{"formula": "TiMg2Sc2", "sg": "I4/mmm, tetragonal", "xc": "ML-DFT (r2SCAN)", "stiffness coefficient c12 [GPa]": 4}